Surrogate-model predictions for possibly hypothetical materials:

- K16SeS3O20 (Pmn21, No. 31): ML-r2SCAN, averaged at 300 K, over all directions average hole effective mass 23.1 m₀
- Bi2SiS5 (P212121): ML-r2SCAN+rVV10 effective mass of a hole (m*h) 1.98 m₀
- Sr6Si10SO28 (P-1): ML-DFT-r2SCAN effective mass of a hole (m*h) 18.6 m₀
- BaZr(AsO4)2 (C2/m, No. 12): ML-DFT-r2SCAN effective mass of a hole (m*h) 3.9 m₀
- C6H10Cl4NaN8 (P-1, No. 2): ML-r2SCAN+rVV10 effective mass of a hole (m*h) 8.6 m₀
- ErNi(SO4)(OH)3 (P2/c, No. 13): ML-r2SCAN+U effective mass of a hole (m*h) 8.0 m₀
- In4Ga5AgPd2Se16 (P21, No. 4): ML-r2SCAN+rVV10 effective mass of a hole (m*h) 2.75 m₀
- Ba9Li3Sb2PN4 (P21/c, No. 14): ML-r2SCAN+rVV10 effective mass of a hole (m*h) 0.98 m₀
- BaMg7Mn2Ti6O24 (Amm2): ML-r2SCAN+U effective mass of a hole (m*h) 4.9 m₀
- MnThSe3 (P21/m, No. 11): ML-r2SCAN+rVV10 effective mass of a hole (m*h) 0.82 m₀
- ordered In2Te0.5S2.5 (Pmmn, No. 59): ML-HSE06 with spin-orbit coupling where it matters, averaged at 300 K, over all directions average hole effective mass (HSE06) 0.81 m₀
- Co3Sn3Nb2O16 (P1, No. 1): ML-r2SCAN+U effective mass of a hole (m*h) 5.6 m₀
- Ca2InSbO6 (P21/c, No. 14): ML-r2SCAN+U effective mass of a hole (m*h) 3.6 m₀
- hexagonal YInO3 (P63cm, No. 185): ML-DFT-r2SCAN effective mass of a hole (m*h) 3.3 m₀
- Na2CeAcSe4 (P2/m, No. 10): ML-r2SCAN+rVV10 effective mass of a hole (m*h) 22.3 m₀
- Ba3YRhO6 (R-3c, No. 167): ML-DFT-r2SCAN effective mass of a hole (m*h) 4.9 m₀